1. rhombohedral BaTiO<sub>3</sub> (11-20) covered by AlAsO<sub>4</sub> (10-12): ML-r2SCAN+rVV10 (remark: this method failed a lab check) work of separation 1.95 J/m²
2. a-Se<sub>54</sub>Te<sub>31</sub>Ge<sub>15</sub>: ML-r2SCAN+rVV10 (remark: a learned potential made the glass) formation energy -0.03 eV/atom
3. C<sub>10</sub>H<sub>8</sub>Cl<sub>2</sub>N<sub>2</sub>Zn (P-1, #2): ML-r2SCAN+rVV10 hole mass 5.8 m_e
4. Y<sub>2</sub>Ga<sub>2</sub>Ge<sub>3</sub> (C2/m, #12): ML-r2SCAN, quasi-harmonic to first order mean linear thermal expansion at 300 K by r2SCAN 12.7 10⁻⁶/K
5. Ag2AlInSe4 (I-4): ML-HSE06 energy of formation -0.65 eV per atom
6. (10-12) BaIr<sub>3</sub>Si<sub>2</sub> surface (P-62c, #190): ML-r2SCAN work function 3.52 eV
7. a-Hf<sub>0.31</sub>Sc<sub>0.29</sub>La<sub>0.23</sub>Al<sub>0.17</sub>O<sub>0.83</sub>N<sub>0.55</sub>: ML-r2SCAN with HSE06's shift (remark: a learned potential made the glass; this method failed a lab check) estimated Tauc gap 3.51 eV
8. LaFeO<sub>3</sub> (100)/CuGaSe<sub>2</sub> (101) stack: ML-r2SCAN+rVV10 with HSE06 band edges valence offset (film less substrate) -1.98 eV
9. Sr<sub>2</sub>Ag<sub>5</sub>ScS<sub>6</sub> (C2/m, #12): ML-TASK estimated band gap 2.09 eV
10. Sr<sub>0.5</sub>Ca<sub>0.5</sub>Zr<sub>0.75</sub>Hf<sub>0.25</sub>O<sub>3</sub>–KNbO<sub>3</sub> heterointerface, strained to Ba<sub>0.5</sub>Pb<sub>0.5</sub>TiO<sub>3</sub> (001): an ML model of a dielectric-dependent hybrid+SOC (remark: this method failed a lab check) hole barrier from the first layer into the second -0.42 eV
11. B<sub>2</sub>Si<sub>2</sub>O<sub>5</sub>(OH)<sub>4</sub> (P1, #1): ML-r2SCAN+rVV10 static permittivity 4.75
12. a-ZnO-Ga<sub>2</sub>O<sub>3</sub>-HfO<sub>2</sub> (molar ratio 63.4:22:14.6): ML-r2SCAN (remark: a learned potential made the glass) static dielectric constant 13.4
13. Ca-terminated orthorhombic perovskite-type CaZrO<sub>3</sub> (010)–TiN (001) interface: ML-r2SCAN+rVV10 (remark: this method failed a lab check) work of separation 1.12 J/m²
14. Ca<sub>5</sub>HfTh<sub>4</sub>O<sub>15</sub> (Cmm2, #35), V<sub>Hf</sub>, at the defect's most favorable μ limit: ML-r2SCAN with HSE06 band edges (remark: further charges may be stable) formation energy with Fermi level in mid gap 1.78 eV
15. F-43m TiNiSn(110) on P3221 SiO2(01-11): ML-r2SCAN+rVV10 with HSE06 band edges valence offset (film less substrate) 4.17 eV
16. Na<sub>5</sub>AuO<sub>3</sub> (C2/m, #12): ML-r2SCAN estimated band gap 2.17 eV
17. Au, dilute limit of Ni doping: ML-r2SCAN heat of solution from its element 0.54 eV
18. hexagonal MoTe<sub>2</sub> (0001) covered by Ti (10-11): ML-r2SCAN+rVV10 (remark: this method failed a lab check) work of separation 1.58 J/m²
19. ordered Cd<sub>0.25</sub>Zn<sub>0.75</sub>S (Pmn2<sub>1</sub>, #31): ML-r2SCAN mean lattice thermal conductivity with one isotope of each element at 300 K by the Boltzmann equation in r2SCAN 13.2 W/(m K)
20. AlAsSb (Sb fraction 0.6875)–InAlAs (In fraction 0.4375) heterointerface, strained to InP (001): ML-HSE06+SOC (remark: this method failed a lab check) hole barrier from the first layer into the second 0.51 eV
21. (510) VCr<sub>3</sub>Mn<sub>2</sub> surface (Cm, #8): ML-r2SCAN+rVV10 work function 4.65 eV
22. FrCuNpSe<sub>3</sub> (Cmcm, #63), Se<sub>Cu</sub>: ML-HSE06 (remark: further charges may be stable) transition level above valence band (0/-1) 0.99 eV
23. (0001) Mg<sub>3</sub>ZnNb<sub>2</sub>O<sub>9</sub> surface (P-3m1, #164), from the bulk band edges: ML-HSE06 ionization potential 6.95 eV
24. amorphous Mo94La6 oxide: ML-r2SCAN+rVV10 (remark: a learned potential made the glass) formation energy -2.33 eV/atom